Estimates, from a fitted model

compound | ML-estimated band gap [eV]
CrSnO₄ = 1.53
KEuP₀.₉₈As₀.₀₂Se₄ = 1.93
Al0.76In0.24P0.173Sb0.827 = 1.41
Li2Hg3Te4 = 1.07
SeH8N2Cl6 = 3.25
monoclinic Ni₃As₀.₅P₁.₅O₈ (P2₁/c, #14) = 4.42
CsNdHg₀.₉₇Cd₀.₀₃Se₃ = 2.42
S0.95Se0.05 = 2.56
Mn₀.₉₉₆Bi₀.₀₀₄O = 3.75
In0.79Ga0.21As = 0.53
MgIn₀.₆Pd₁.₄Se₄ = 1.12
tetragonal K₂ZnGe₂Se₆ (I4/mcm, #140) = 2.16
KSmHgSe₃ = 2.31
triclinic P₂SeO₇ (P1̄, #2) = 5.55
Pt4Bi6Se13 = 0.47
ScCoO₃ = 1.72
Sb₁.₄As₀.₆S₃ = 1.81
tetragonal Ag₁.₉₄Na₀.₀₆CdBr₄ (I4̄, #82) = 3.08
trigonal Ca₀.₉₂Sr₀.₀₈H₂O₂ (P3̄m1, #164) = 6.48
Ba₂FeTiO₆ = 1.55
CsSn₀.₂Ge₀.₈Br₃ = 2.33
YMgTe₃Ag = 1.45
CeTmSe3 = 1.10
LiNdSiS₄ = 3.46